Rough figures, taken from calculations and perturbed at random.

For N on the O site paired with an O monovacancy in anatase O2Ti (remark: N_O–v_O(+1) is lower with its parts further apart; a level of N_O–v_O may be missing), the metastable (2+/+) double donor level above the valence band expected from approximate DFT (r2SCAN) is about 1.0 eV.
Within the approximate hybrid DFT (HSE06) approximation, the binding energy (neutral pair from neutral constituents, energy released on pairing) for C on O's site next to N on O's site in monoclinic ZrO2 (P21/c) (remark: a level of C_O–N_O may be missing) takes the value 2.99 eV.
Checked the approximate hybrid DFT (HSE06) (+/0) donor level above the valence band for Be on the Si site paired with P on the Si site in 4H-CSi (P63mc) (remark: at or just beyond a band edge in HSE06) and got about -0.3 eV.
We report the approximate DFT (r2SCAN) metastable (0/-) acceptor level above the valence band for Be on Ga's site next to a vacancy of Ga in beta-Ga2O3 (C2/m) (remark: Be_Ga–v_Ga(0) can rearrange into a lower defect; Be_Ga–v_Ga can rearrange into a lower defect) as about 0.6 eV.
